Estimates, from a fitted model

For each compound: ML-estimated bulk modulus [GPa]; ML-estimated volume per atom [Å³]; ML-estimated formation enthalpy [eV/atom]; ML-estimated thermal conductivity [W/(cm K)]
Al4 Pt12 Y1 = 223 15.32 -0.85 0.15
CeAsTe = 65 27.3 -1.40 0.015
Na0.9K0.1FeAs = 49.1 19.09 -0.40 0.047
Cr4C2O7(OH)2 = 109 9.87 -1.78 0.051
H6 Mn1 N4 S4 Sn3 = 31.0 15.55 -0.33 0.027
Ho2 O7 V2 = 199 11.43 -3.23 0.023
Fe3 O8 Rb1 = 48.5 13.82 -1.31 0.036
Nb0.8908Ti0.0182B2 (P6/mmm) = 294 8.94 -0.75 0.9
B1 Ca1 Pd3 = 130 14.78 -0.56 0.31
Si3Ru = 166 13.96 -0.28 0.14
VS3 = 42.7 17.84 -0.83 0.038
Fe5 Sn3 = 86 15.78 -0.03 0.077
Ge6 Sr1 (Cmcm) = 59 21.7 -0.21 0.061
As4 Co4 Cs1 Eu1 = 46.5 19.66 -0.55 0.09
ScSi1.5Os2.5 = 254 14.33 -0.64 0.16
CeMnSb3 = 60 25.6 -0.67 0.029
S1 W3 Zn2 = 202 15.12 -0.15 0.069
Bi2 Cr4 O9 = 130 11.85 -1.97 0.032
Br2 Co1 O6 = 23.9 14.70 -0.27 0.025
Cd1 F7 Rb1 Zn2 = 66 14.10 -2.68 0.020
N1 Nb2 Sn1 = 188 15.16 -0.72 0.23
Ce0.6Zr0.4 = 35.7 29.9 -0.11 0.045
CdCr2Te4 (Fd-3m) = 59 27.4 -0.44 0.022
O13 P4 Yb2 = 62 13.47 -2.98 0.044